At the ML-DFT (r2SCAN) level, ordered Hg0.5Mg0.5S in Pmn21, No. 31 shows an optical permittivity ε_opt of 5.67. At the ML-hybrid DFT (HSE06) level, Cs2Ga2GeTe2S4 in P21, No. 4 shows an optical permittivity ε_opt of 4.55. At the ML-hybrid DFT (HSE06) level, Ba4Zr11Cu2Pd3O31 in Amm2 shows an optical permittivity ε_opt of 4.61. At the ML-r2SCAN and r2SCAN+rVV10 level, Na4ZrCdCl10 in Aem2, No. 39 shows an optical permittivity ε_opt of 2.84.